# ML estimates for real and hypothetical materials (not calculations)

ML-DFT (r2SCAN) run on Ba13Ca3Mg56Ag7 (space group I4mm, No. 107) finished: small-sphere absorption in water over the 700–1350 nm range = 3.56 μm²/μm³
ML-DFT (r2SCAN) run on Ce3ScMn2C2 (space group P3m1) finished: small-sphere absorption in water over the 700–1350 nm range = 5.42 μm²/μm³
ML-DFT (r2SCAN) run on CaHf2ZnGa2 (space group Cmme) finished: small-sphere absorption in water over the 700–1350 nm range = 5.84 μm²/μm³
ML-DFT (r2SCAN) run on ZnGaGe14 (space group Amm2, No. 38) finished: small-sphere absorption in water over the 700–1350 nm range = 2.72 μm²/μm³
ML-DFT (r2SCAN) run on C6Ge2Pt (space group P-3m1, No. 164) finished: small-sphere absorption in water over the 700–1350 nm range = 8.47 μm²/μm³
ML-DFT (r2SCAN) run on Zr2Zn3Co (space group R-3m) finished: small-sphere absorption in water over the 700–1350 nm range = 4.84 μm²/μm³
ML-DFT (r2SCAN) run on Sc2W2Si2N (space group C2/m) finished: small-sphere absorption in water over the 700–1350 nm range = 5.08 μm²/μm³
ML-DFT (r2SCAN) run on Sr5Pt2Fe (space group I4/mcm) finished: small-sphere absorption in water over the 700–1350 nm range = 7.31 μm²/μm³